Estimates from a network trained on simulations for materials that may not exist.

compound & space group & method & imaginary part of the interband dielectric function at 5 eV \\
\hline
Cu6PtIn2 & Fmmm & ML-r²SCAN & 6.77 \\
Pd5GaAl2 & #55 & ML-r²SCAN & 6.13 \\
Ni3Mn4AmO12 & #204 & ML-r2SCAN+U & 5.84 \\
CePt3B & #99 & ML-r²SCAN & 8.22 \\
LaRh3InB & #191 & ML-r²SCAN & 8.6 \\
WGaP & #189 & ML-r²SCAN & 16.8 \\
Sc4Ga2SiPd5Pt & Immm & ML-r²SCAN & 9.1 \\
KZn3AgSn2 & #167 & ML-r²SCAN & 3.79 \\
ZrS & Pnma & ML-r²SCAN & 7.07 \\
Eu4Hf4In2O15 & P42mc & ML-r²SCAN & 2.55 \\
Mg2In3 & #74 & ML-r²SCAN & 1.09 \\
V4Au5N3 & #12 & ML-r2SCAN+rVV10 & 7.83 \\
YHfPt & P4/nmm & ML-r²SCAN & 10.4 \\
Ga2ZrPd4Ge4 & #71 & ML-r²SCAN & 9.0 \\
Zr4Ti3Al6Co9Mo2 & P4/mmm & ML-r²SCAN & 9.7 \\
LaPt2Sb2 & #12 & ML-r²SCAN & 8.7 \\
Sr2Ca3Au4 & #14 & ML-r²SCAN & 4.98 \\
BiRhSb & #216 & ML-r²SCAN & 8.9 \\
Pt14ZnIn & #123 & ML-r²SCAN & 5.16 \\
HfIr4F2Sn & #123 & ML-r²SCAN & 9.1 \\
Pt3In7 & Im-3m & ML-r²SCAN & 6.12 \\
YCrB4 & #55 & ML-r²SCAN & 9.3 \\
BaTi4InBi2Pd9 & #164 & ML-r²SCAN & 7.53 \\
YCuAuSi2 & #119 & ML-r²SCAN & 8.5 \\